Task: estimate the ML-r²SCAN+rVV10 result for ZnNi3S4 (space group Pm-3n).
Answer: interband ε2 at 1.5 eV 18.0

Q: What does ML-r²SCAN give for Mg2Cu5InZr2 (space group P4/mbm)?
A: The interband ε2 at 1.5 eV is 22.2.

Task: estimate the ML-r²SCAN result for ZnMn2P2 (space group I4/mmm).
Answer: interband ε2 at 1.5 eV 19.1

Task: estimate the ML-r²SCAN result for W3Te2 (space group Cmcm).
Answer: interband ε2 at 1.5 eV 15.7

Q: What does ML-r²SCAN give for La6Y4Zn5Bi6As9Rh20 (space group P-4m2)?
A: The interband ε2 at 1.5 eV is 22.5.

Task: estimate the ML-r²SCAN result for Sr2Pd3Ag (space group P6_3/mmc).
Answer: interband ε2 at 1.5 eV 20.6

Task: estimate the ML-r²SCAN result for Ir6ScZn5 (space group Immm).
Answer: interband ε2 at 1.5 eV 9.8

Q: What does ML-r²SCAN give for Mg2Co3As (space group P6_3/mmc)?
A: The interband ε2 at 1.5 eV is 28.0.

Task: estimate the ML-r²SCAN+rVV10 result for NiIrSe4 (space group P2/m).
Answer: interband ε2 at 1.5 eV 24.4

Task: estimate the ML-r²SCAN+rVV10 result for Ni2PtSe6 (space group C2/m).
Answer: interband ε2 at 1.5 eV 25.7

Task: estimate the ML-r²SCAN result for CaAl2Sn2 (space group Fm-3m).
Answer: interband ε2 at 1.5 eV 9.5

Task: estimate the ML-r²SCAN result for TiAuZn (space group P-62m).
Answer: interband ε2 at 1.5 eV 34.4